Output of a DFT surrogate for materials that may not exist (not simulated directly):

We ran ML-HSE06 with spin–orbit coupling on the Al0.3125Ga0.6875Sb/In0.3125Ga0.6875Sb interface on a (001) GaSb substrate (remark: this method failed a lab check) and found that its conduction band step from Al0.3125Ga0.6875Sb to In0.3125Ga0.6875Sb is -0.38 eV.

When the Al0.0625Ga0.9375As0.5Sb0.5/AlAs0.125Sb0.875 interface on a (001) InP substrate is calculated with ML-HSE06 with spin–orbit coupling (remark: this method failed a lab check), the conduction band step from Al0.0625Ga0.9375As0.5Sb0.5 to AlAs0.125Sb0.875 is 0.31 eV.